A fitted model's guesses for possibly hypothetical materials (not simulated directly):

ML-r²SCAN run on O4 Pa1 Sm1(10-14) surface in R-3m, #166, from the bulk band edges (remark: 4f levels left out) finished: ionisation energy = 6.5 eV
ML-HSE06 run on O12 Pb6 U1(11-26) surface in R3, #146, from the bulk band edges finished: ionisation energy = 6.2 eV
ML-r²SCAN+rVV10 run on Mo1 Se3(11-1) surface in P2, #3, from the bulk band edges finished: ionisation energy = 5.3 eV
ML-HSE06 run on F6 Fe1 Ga1 Li1(110) surface in P4_2nm, #102, from the bulk band edges finished: ionisation energy = 6.6 eV
ML-HSE06 run on N4 O4 Si5(100) surface in Pmn2_1, #31, from the bulk band edges finished: ionisation energy = 9.1 eV
ML-r²SCAN run on F6 Ga1 K1 Rb2(01-12) surface in R-3m, #166, from the bulk band edges finished: ionisation energy = 7.0 eV
ML-HSE06 run on K2 N2 O4 Ti1(117) surface in Fmmm, #69, from the bulk band edges finished: ionisation energy = 5.1 eV
ML-r²SCAN+rVV10 run on KTl2PbCl5 in Cmc21, (110) surface, from the bulk band edges finished: ionisation energy = 6.0 eV